Rough figures, taken from calculations and perturbed at random

m-hafnium(IV) oxide, Sr atom occupying a Hf lattice site paired with an Y atom occupying a Hf lattice site by approximate HSE06 (remark: the host may rearrange around Sr_Hf–Y_Hf(-1)) => (−/3−) transition level above the valence band 1.58 eV
4H-carborundum, Al atom occupying a Si lattice site paired with a missing Si atom by approximate HSE06 (remark: Al_Si–v_Si can rearrange into a lower defect) => (2−/3−) triple acceptor level above the valence band 2.89 eV
ordered Hf$_{0.5}$Zr$_{0.5}$O$_2$ (space group No. 7), Ga atom occupying a Hf lattice site paired with a N atom occupying an O lattice site, ordered alloy structure by approximate HSE06 => (3+/2+) triple donor level above the valence band 2.03 eV
zinc-blende ZnSe, Al atom occupying a Zn lattice site paired with a Cl atom occupying a Se lattice site by approximate HSE06 (remark: the host may rearrange around Al_Zn–Cl_Se(0)) => (2+/0) transition level above the valence band 2.02 eV